Output of a DFT surrogate for known or invented materials:

an ML model of a dielectric-dependent hybrid+SOC gives the KNbO3/LaAlO3 heterojunction on a (001) PbGeO3 substrate (remark: this method failed a lab check) a conduction band step from KNbO3 to LaAlO3 of 2.7 eV.
an ML model of a dielectric-dependent hybrid+SOC predicts that the β-Ga2O3/β-Al0.25In0.5Ga1.25O3 heterojunction on a (−201) β-Ga2O3 substrate (remark: this method failed a lab check) has a conduction band step from β-Ga2O3 to β-Al0.25In0.5Ga1.25O3 of 0.0 eV.
an ML model of a dielectric-dependent hybrid+SOC gives the KxNa1−xTaO3 (x = 0.5)/YInO3 heterojunction on a (001) Sr0.5Ca0.5SnO3 substrate (remark: this method failed a lab check) a conduction band step from K0.5Na0.5TaO3 to YInO3 of 1.2 eV.
an ML model of a dielectric-dependent hybrid+SOC gives La0.5Bi0.5Al0.75Sc0.25O3/LaAl0.75Sc0.25O3 on BiScO3(001) (remark: this method failed a lab check) a conduction band step from La0.5Bi0.5Al0.75Sc0.25O3 to LaAl0.75Sc0.25O3 of 1.5 eV.
an ML model of a dielectric-dependent hybrid+SOC predicts that the NaNbxSb1−xO3 (x = 0.25)/K0.5Ag0.5Nb0.75Sb0.25O3 heterojunction on a (001) SrTiO3 substrate (remark: this method failed a lab check) has a conduction band step from NaNb0.25Sb0.75O3 to K0.5Ag0.5Nb0.75Sb0.25O3 of -0.6 eV.
an ML model of a dielectric-dependent hybrid+SOC predicts that the β-(AlxGa1−x)2O3 (x = 0.625)/β-(AlxGa1−x)2O3 (x = 0.75) heterojunction on a (−201) β-Ga2O3 substrate (remark: this method failed a lab check) has a conduction band step from β-Al1.25Ga0.75O3 to β-Al1.5Ga0.5O3 of 0.2 eV.
an ML model of a dielectric-dependent hybrid+SOC gives the BaxCa1−xHfO3 (x = 0.5)/BaTiO3 heterojunction on a (001) SrSn0.75Ti0.25O3 substrate (remark: this method failed a lab check) a conduction band step from Ba0.5Ca0.5HfO3 to BaTiO3 of -2.1 eV.
an ML model of a dielectric-dependent hybrid+SOC gives the LaAlxIn1−xO3 (x = 0.5)/LaScO3 heterojunction on a (001) PbTiO3 substrate (remark: this method failed a lab check) a conduction band step from LaAl0.5In0.5O3 to LaScO3 of -0.1 eV.
an ML model of a dielectric-dependent hybrid+SOC gives LaAl0.5Sc0.5O3/Ca0.5Pb0.5ZrO3 on SrTiO3(001) (remark: this method failed a lab check) a conduction band step from LaAl0.5Sc0.5O3 to Ca0.5Pb0.5ZrO3 of -1.0 eV.
an ML model of a dielectric-dependent hybrid+SOC predicts that the BaxPb1−xHfO3 (x = 0.5)/PbSnxTi1−xO3 (x = 0.5) heterojunction on a (001) KSbO3 substrate (remark: this method failed a lab check) has a conduction band step from Ba0.5Pb0.5HfO3 to PbSn0.5Ti0.5O3 of -0.4 eV.
an ML model of a dielectric-dependent hybrid+SOC gives the β-Al1.25In0.25Ga0.5O3/β-AlxIn1−xGaO3 (x = 0.75) heterojunction on a (001) β-AlIn0.5Ga0.5O3 substrate (remark: this method failed a lab check) a conduction band step from β-Al1.25In0.25Ga0.5O3 to β-Al0.75In0.25GaO3 of -0.2 eV.
an ML model of a dielectric-dependent hybrid+SOC predicts that the PbSnO3/SrZrO3 heterojunction on a (001) Sr0.5Pb0.5Zr0.75Ti0.25O3 substrate (remark: this method failed a lab check) has a conduction band step from PbSnO3 to SrZrO3 of 1.9 eV.